- amorphous magnesium hafnium zirconium oxide (Hf/(Mg+Hf+Zr) = 0.34, Zr/(Mg+Hf+Zr) = 0.08): ML-r2SCAN with HSE06's shift (remark: a learned potential made the glass; this method failed a lab check) predicted optical band gap (Tauc) 5.4 eV
- AcLaO3 in Ibca, O migration by the vacancy mechanism, charge: -2, path: the easiest: ML-r2SCAN on a learned potential's paths migration energy barrier 0.7 eV
- amorphous hafnium strontium oxide (Sr/(Hf+Sr) = 0.35): ML-r²SCAN (remark: a learned potential made the glass) total dielectric constant (electronic + ionic) 16
- monoclinic Ga$_{2}$YLaBa$_{2}$O$_{8}$ in P2$_{1}$/m: ML-r²SCAN heat of formation -3.0 eV atom⁻¹
- rhombohedral Bi$_{3}$LaO$_{6}$ in R3: ML-r2SCANh static k value 36
- triclinic Hg$_{7}$H$_{11}$PdN$_{5}$O$_{7}$ in P$\bar{1}$: ML-r2SCAN+rVV10 bulk modulus K 30 GPa
- tetragonal SnAl$_{4}$Ti$_{2}$Mg in P4/m: ML-r²SCAN shear modulus of elasticity 73 GPa
- P3121 Te(10-10) on P-3m1 BaMg2P2(0001): ML-r2SCAN+rVV10 with HSE06 band edges barrier height for holes going from Te to BaMg$_{2}$P$_{2}$ 0.4 eV
- Ti2AlSn in I-4m2, (110) surface: ML-r²SCAN work function φ 4.2 eV
- CaGe$_{2}$ deposited on AlP(001): ML-r2SCAN with HSE06 band edges (remark: this method failed a lab check) n-type Schottky barrier height 0.4 eV
- ZrSc2SnSe2 in Pmmm: ML-r2SCAN+rVV10 predicted band-gap energy 0.0 eV
- HgZr(BO3)2 in R-3c: ML-r²SCAN effective mass of electrons 0.7 m_e
- tetragonal Ca$_{4}$Sb$_{2}$Te in I$\bar{4}$2d, (110) surface, from the bulk band edges: ML-HSE06 VBM depth below vacuum 3.9 eV
- cubic GaSb in F$\bar{4}$3m, substitutional S on the Sb site: ML-r2SCAN+rVV10 with HSE06 band edges (remark: further charges may be stable) donor level (+/0) above E$_{v}$ 0.8 eV
- a-S-As-Ge (9 at.% As and 7 at.% Ge, balance S): an ML model of a learned potential mass per unit volume 2.3 g/cm³
- rhombohedral GeTe(11$\bar{2}$0)/BaAgP(10$\bar{1}$0) heterojunction, coincidence cell 2: ML-r2SCAN+rVV10 with HSE06 band edges barrier height for holes going from GeTe to BaAgP -0.3 eV